rhombohedral Li2Zr4Hf2N7 in R-3m, #166; ML-r2SCAN meta-GGA; formation energy -1.8 eV per atom
orthorhombic CoTe2 (cobalt ditelluride) in Pnnm, #58; ML-r2SCAN, quasi-harmonic to first order; mean linear thermal expansion at 300 K by r2SCAN 13 10⁻⁶/K
tetragonal Mn2GeO6(211) surface in P4_2/mnm, #136; ML-r2SCAN+U; ionization energy 7.4 eV
hexagonal CoWN2(10-13) surface in P6_3/mmc, #194; ML-r2SCAN meta-GGA; adsorption energy of CH3 by r2SCAN -0.4 eV
orthorhombic PtTeO4 in Ibam, #72; ML-r2SCAN+rVV10; hole mass 1.9 m_e
I-42d AgInS2(101) on I-42d CdSnP2(110); ML-r2SCAN+rVV10 with HSE06 band edges; valence offset (film less substrate) -0.3 eV
Hf0.42P0.58 glass (density 2.539 g/cm³); ML-r2SCAN meta-GGA (remark: a learned potential made the glass); static dielectric constant 19
film of SrAg5(0001) on tetragonal BaTiO3(110); ML-r2SCAN+rVV10 (remark: this method failed a lab check); work of separation 1.1 J/m²
amorphous Al46Hf38Zr16 oxynitride with 29% N; ML-r2SCAN with HSE06's shift (remark: a learned potential made the glass; this method failed a lab check); predicted Tauc gap 3.9 eV
AlSb0.6875As0.3125/Zn0.4375Mg0.5625S0.4375Se0.5625 heterojunction (substrate: In0.625Al0.375As(001)); ML-HSE06 with spin–orbit coupling (remark: this method failed a lab check); hole barrier from the first layer into the second 1.8 eV
CrB-structured NbB(111) with a Tl(0001) overlayer; ML-r2SCAN+rVV10 (remark: this method failed a lab check); work of separation 1.7 J/m²
triclinic ordered BaMg2Te0.5Se6.5P2 in P-1, #2; ML-r2SCAN+rVV10; mean lattice thermal conductivity with one isotope of each element at 300 K by the Boltzmann equation in r2SCAN 0.7 W/(m K)